ML-DFT-r2SCAN predicts that Y5Ga3 in P4/mmm has a plasma frequency of 2.35 eV.
an ML model of the study of a defect (r2SCAN+rVV10, against HSE06's band edges) gives Cu incorporated on the Zn sublattice (Cu_Zn) in Cd2Zn2TeSe3 in #5 (remark: further charges may be stable) a defect's formation energy in mid-gap, under the growth that favours it of 0.39 eV.
ML-r2SCAN+rVV10 predicts that ML SnSe/TaSe2 has a unrelaxed work of separation of 0.42 J/m².
ML-DFT-HSE06 predicts that LiZrMn3RhO9 in #111 has an electronic permittivity of 6.16.
ML-r2SCAN on a learned potential's paths gives Al vacancy diffusion in Al2(CN2)3 in #167 (ion charge: 3, path: the easiest) a migration barrier of 1.75 eV.
ML-DFT-r2SCAN gives K4Na6Cr3H20 in P212121 an estimated band gap of 2.91 eV.
an ML model of a dielectric-dependent hybrid + spin-orbit coupling gives β-Al1.5In0.5O3/β-Al1.25In0.25Ga0.5O3 on β-Ga2O3(010) (remark: this method failed a lab check) an electron barrier from the first layer into the second of -0.06 eV.
ML-r2SCAN+rVV10 gives glassy germanium-tellurium-selenium (15 at.% Ge, 6 at.% Te and 79 at.% Se) (remark: a learned potential made the glass) a density of 4.30 g/cm³.
ML-DFT-r2SCAN predicts that melt-quenched amorphous scandium-boron-phosphorus (63 at.% Sc, 29 at.% B and 8 at.% P) (remark: a learned potential made the glass; the modulus is about 15% above a fully relaxed glass's) has a Young's modulus of 90 GPa.
ML-r2SCAN with HSE06 band edges predicts that the Li interstitial (Li_i) in ZrF4 (zirconium tetrafluoride) in #14 (remark: further charges may be stable) has a transition level above valence band (+1/0) of 6.95 eV.
ML-r2SCAN+rVV10 gives N10H12I6O6 in #14 a hole mass of 2.13 m_e.
ML-DFT-r2SCAN predicts that RuZn5In2 in P4/mmm has an energy of formation of -0.03 eV/atom.
ML-DFT-HSE06 predicts that GdEr2Al10N13 in #148 has an electronic permittivity of 4.90.
ML-r2SCAN+U predicts that the LaNbZn2O6(11-1) surface in #4 (from the bulk band edges) has an ionization energy of 6.41 eV.
ML-r2SCAN+rVV10 gives AlMg3P3 in #148 a shear modulus of 35.5 GPa.
ML-HSEsol predicts that Tl24PbZn3F32 in #221 has an estimated band gap of 3.46 eV.
ML-DFT-r2SCAN gives Ba2PtZn3Ge4 in #115 a plasma frequency of 4.47 eV.
ML-DFT-r2SCAN predicts that P3Pd16Pt8Se6 in #164 has a shear modulus of 30.5 GPa.
ML-r2SCAN+rVV10 with HSE06 band edges gives a Rb2PtS2(001) [Immm]/LaOF(100) [P4/nmm] heterostructure a valence offset (film less substrate) of 2.20 eV.
ML-DFT-r2SCAN gives In15Ga2Ir12Pt7 in #82 an estimated band gap of 0.00 eV.
ML-r2SCAN+rVV10 gives CsCu2VTe4 in #40 (T = 300 K) an isotopically pure lattice thermal conductivity of 0.72 W/(m K).
ML-DFT-r2SCAN predicts that Rh5GeSi2 in Pbam has a shear modulus of 82 GPa.
ML-DFT-r2SCAN gives Rb4U3BeSi2O16 in #166 a hole mass of 3.8 m_e.
ML-r2SCAN+rVV10 with HSE06 band edges predicts that a SrMg2Bi2(0001) [P-3m1]/LaAs(100) [Fm-3m] heterostructure has a valence offset (film less substrate) of 0.55 eV.
an ML model of a dielectric-dependent hybrid + spin-orbit coupling predicts that the junction between PbZrxTi1−xO3 (x = 0.5) and LaInO3, coherently strained to (001)-oriented PbZr0.25Ti0.75O3 (remark: this method failed a lab check) has an electron barrier from the first layer into the second of 1.02 eV.
ML-DFT-r2SCAN gives CrAgRhGa in F-43m an estimated band gap of 0.00 eV.
ML-r2SCAN+rVV10 predicts that bilayer V2Se (remark: this method failed a lab check) has a work of separation of 0.489 J/m².
ML-r2SCAN+rVV10 with HSE06 band edges predicts that PrH2(110) [Fm-3m] on a Ca3SiO(110) [Pnma] substrate (remark: this method failed a lab check; 4f levels left out) has an electron barrier of 0.45 eV.
ML-DFT-r2SCAN predicts that AlGaN2(0001) contacted by Zr2Ga has an interface energy of -0.76 J/m².
ML-DFT-r2SCAN predicts that the (211) surface of Y2MoGe2 in P4/mbm has a work function of 3.57 eV.
ML-DFT-r2SCAN predicts that V4GeB7 in #164 has an estimated band gap of 0.00 eV.
ML-r2SCAN with HSE06 band edges predicts that Mg on Sc's site in ScInO3 in R-3 (remark: further charges may be stable) has a transition level above valence band (0/-1) of 0.97 eV.